A fitted model's guesses (not calculations)

formula; space group; case; functional; lattice thermal conductivity [W/(m K)]
BaSO4; Pnma; at 300 K; ML-r2SCAN; 0.78
monoclinic K2Hf2S5; C2/c; calculated at 300 K; ML-r²SCAN+rVV10; 1.36
monoclinic NiPdGaF6; C2/c; calculated at 300 K; ML-r²SCAN+U; 2.92
Ba2ZnSbP; P21/m; at 300 K; ML-r²SCAN+rVV10; 1.75
monoclinic BaMnS3; Cc; calculated at 300 K; ML-r2SCAN; 1.09
hexagonal Sr3ZrF10; P-62m; calculated at 300 K; ML-r2SCAN; 1.61
triclinic Li3Zn4NbS8; P1; calculated at 300 K; ML-r2SCAN; 5.1
monoclinic CaMgP3O2N5; P2_1/c; calculated at 300 K; ML-r2SCAN; 3.6
orthorhombic calcium bromide chloride; Pnma; calculated at 300 K; ML-r²SCAN+rVV10; 1.58
monoclinic rubidium aluminium molybdate; C2/c; calculated at 300 K; ML-r2SCAN; 1.28
monoclinic SrSiF6·2H2O; C2/m; calculated at 300 K; ML-r2SCAN; 1.70
CsLuW2O8; C2; at 300 K; ML-r2SCAN; 1.91